ordered Sb2Se2.25S0.75 [P-1], interstitial H atom by ML-r2SCAN+rVV10, against HSE06's band edges => defect's deepest level, from the nearer band edge 0.450 eV
Pr3Zr3Cd2Cl25 [Immm], S incorporated on the Cl sublattice by ML-r2SCAN+rVV10, against HSE06's band edges (remark: 4f levels left out) => defect's deepest level, from the nearer band edge 1.85 eV
ordered In0.5Ga0.5P [P-4m2], Au incorporated on the In sublattice by ML-r2SCAN, against HSE06's band edges => defect's deepest level, from the nearer band edge 0.71 eV
SiO2 [C2/c], interstitial Sb by ML-r2SCAN, against HSE06's band edges => defect's deepest level, from the nearer band edge 3.18 eV
BaSn3O4 [P-62c], interstitial Li atom by ML-r2SCAN, against HSE06's band edges => defect's deepest level, from the nearer band edge 0.50 eV
La3Cu3P4 [I-43d], interstitial Zn by ML-r2SCAN+rVV10, against HSE06's band edges => defect's deepest level, from the nearer band edge 0.206 eV
P3S3F3 [R-3], As incorporated on the S sublattice by ML-r2SCAN+rVV10, against HSE06's band edges => defect's deepest level, from the nearer band edge 1.44 eV
GaSb3O6 [P-1], Sn on Sb's site by ML-r2SCAN, against HSE06's band edges => defect's deepest level, from the nearer band edge 1.57 eV
HgMo2O7 [P21], Ni incorporated on the Hg sublattice by ML-r2SCAN, against HSE06's band edges => defect's deepest level, from the nearer band edge 1.16 eV
ordered Ga0.75Al0.25N [Cm], Mn incorporated on the Al sublattice by ML-r2SCAN, against HSE06's band edges => defect's deepest level, from the nearer band edge 1.66 eV
InBSb2 [P-4m2], interstitial Cu atom by ML-r2SCAN+rVV10, against HSE06's band edges => defect's deepest level, from the nearer band edge 0.121 eV
InP [P63mc], Si incorporated on the P sublattice by ML-r2SCAN, against HSE06's band edges => defect's deepest level, from the nearer band edge 0.234 eV
In4Sn3O12 [P-1], Ag incorporated on the In sublattice by ML-r2SCAN, against HSE06's band edges => defect's deepest level, from the nearer band edge 1.31 eV
In4Ge3O12 [P-1], Pd incorporated on the In sublattice by ML-r2SCAN, against HSE06's band edges => defect's deepest level, from the nearer band edge 1.36 eV
BP [F-43m], Mo on B's site by ML-r2SCAN, against HSE06's band edges => defect's deepest level, from the nearer band edge 0.85 eV
Y3TaO7 [C2221], Mn on Y's site by ML-r2SCAN, against HSE06's band edges => defect's deepest level, from the nearer band edge 2.19 eV